Surrogate-model predictions for real and hypothetical materials (not simulated directly).

Calculations on La2Pd3Sb4Ge [C2/m] with ML-r2SCAN yield an optical reflectivity R at 650 nm of 53.7 %. With ML-r2SCAN, we obtain for orthorhombic Ag8Au2Pd [Immm] an optical reflectivity R at 650 nm of 82.3 %. With ML-r2SCAN, we obtain for trigonal BaGa2MgPt2 [P-3m1] an optical reflectivity R at 650 nm of 61.4 %. Calculations on cubic GeSc7 [Fm-3m] with ML-r2SCAN yield an optical reflectivity R at 650 nm of 56.1 %. With ML-r2SCAN, we obtain for cubic Cu4Sn12Sr [Im-3] an optical reflectivity R at 650 nm of 74.1 %. With ML-r2SCAN, we obtain for beta-Ir2NdSi2 an optical reflectivity R at 650 nm of 51.6 %. Calculations on cubic CuGe4Ir2 [Fd-3m] with ML-r2SCAN yield an optical reflectivity R at 650 nm of 49.6 %. Calculations on orthorhombic Cu11Mg3 [Immm] with ML-r2SCAN yield an optical reflectivity R at 650 nm of 83.6 %. Calculations on Ba3Sr3CaGa4 [R3m] with ML-r2SCAN yield an optical reflectivity R at 650 nm of 54.5 %. Calculations on monoclinic Al10Cr3MoRh3 [C2/m] with ML-r2SCAN yield an optical reflectivity R at 650 nm of 52.3 %. Calculations on monoclinic Al3In2Sm2 [C2/m] with ML-r2SCAN yield an optical reflectivity R at 650 nm of 56.5 %. With ML-r2SCAN, we obtain for cubic HfInPdZn [F-43m] an optical reflectivity R at 650 nm of 53.2 %. With ML-r2SCAN, we obtain for CaMg9Au3 [C2] an optical reflectivity R at 650 nm of 78.3 %. Calculations on Sc11Pd4Al9 [Cmmm] with ML-r2SCAN yield an optical reflectivity R at 650 nm of 55.5 %. With ML-r2SCAN, we obtain for tetragonal AgAuBa5Zn [P4mm] an optical reflectivity R at 650 nm of 60.3 %. Calculations on Mn [Fm-3m] with ML-r2SCAN yield an optical reflectivity R at 650 nm of 42.7 %.